These calculated values have been blurred a little, so none is exact

alpha-aluminium oxide (space group R-3c), N-Cu pair (N<sub>O</sub>–Cu<sub>i</sub>) by approximate HSE06 => transition level above valence band (+2/+1) 1.24 eV
ferroelectric orthorhombic hafnium dioxide, Mg-Y pair (Mg<sub>Hf</sub>–Y<sub>Hf</sub>) by approximate HSE06 => transition level above valence band (0/-1) 1.49 eV